| crystal | symmetry | system | theory | result |
|---|---|---|---|---|
| Au₂InSb | No. 38 | - | ML-r2SCAN | daylight through a 10 nm film 18.8 % |
| Al5Co16Si6 | P-3m1 | - | ML-PBEsol | states at Fermi level 0.527 per eV per atom |
| Mg₃PdRu₂Sn₃ | No. 189 | - | ML-r2SCAN | volume 17.9 Å³ per atom |
| As₃La₇PSe₃ | No. 65 | - | ML-r2SCAN+rVV10 | longitudinal sound speed 4.64 km/s |
| MgTe₂Zn(102) | No. 26 | from the bulk band edges | ML-HSE06 | electron affinity 3.26 eV |
| AlGa₃Sr₂ | No. 69 | - | ML-r2SCAN | interband ε2 (1 eV) 17.9 |
| CoIn₆Sr₂ | No. 38 | - | ML-r2SCAN | least unscreened plasma energy over polarisations 2.46 eV |
| Zr2NbVSn2 | P-4m2 | - | ML-r2SCAN | size of the spin polarisation at Fermi level 0.5 % |
| CaMg3Ge4O12 | C2 | at 300 K | ML-r2SCAN | median speed (heat carriers) 3.36 km/s |
| O₄PdSc₂ | No. 61 | - | ML-r2SCAN | vibrational free energy (50 K) 66.2 meV/atom |
| Ga₀.₆₂₅In₀.₃₇₅As/In₀.₁₂₅Ga₀.₈₇₅As₀.₄₃₇₅P₀.₅₆₂₅ heterojunction, strained to In₀.₃₇₅Al₀.₆₂₅As (001) | - | - | ML-HSE06 + SOC | estimated second layer's gap 1.16 eV |
| MoPdB4 | Cmmm | - | ML-PBEsol | lead of parallel spins over the best other order -2 meV per magnetic atom |
| Cs₁₀Ga₄Se₈Si₄Te₅ | No. 2 | at T = 300 K | ML-r2SCAN | lattice thermal conductivity (c) 0.310 W/(m K) |
| Zr2CuGe4 | Pnma | - | ML-r2SCAN | plasmonic quality −ε1/ε2 at 633 nm 0.00 |
| CaSe₃V | No. 4 | - | ML-r2SCAN | lead of parallel spins over the best other order 3 meV per magnetic atom |
| Bi₂Sr₃Te₆ | No. 166 | - | ML-GW (G₀W₀@r2SCAN) | estimated least direct gap with spin-orbit coupling 0.54 eV |
| SiZr₃ | No. 82 | - | ML-r2SCAN | cohesive energy 5.99 eV/atom |
| Hf₄N₂Ni | No. 92 | - | ML-r2SCAN | least unscreened plasma energy over polarisations 2.06 eV |
| Ga₂Ni₃Se₅Sn | No. 38 | - | ML-r2SCAN+rVV10 | interband ε2 (2 eV) 13.2 |
| GeLa₂Si₃Zn₄ | No. 115 | - | ML-r2SCAN | unscreened plasma energy of free electrons 4.53 eV |
| C₃H₉Ga₃NO₁₄P₃ | No. 9 | - | ML-r2SCAN + SOC | r2SCAN gap with the coupling 5.43 eV |
| Ti5As2S | Pbam | - | ML-r2SCAN | resistivity times mean free path along worst axis 30.5 ×10⁻¹⁶ Ω m² |
| AlNi₂Ru | No. 123 | - | ML-r2SCAN | width of hyperbolic range 0.000 eV |
| Zr8Ni3Cu | C222 | - | ML-r2SCAN | least unscreened plasma energy over polarisations 2.40 eV |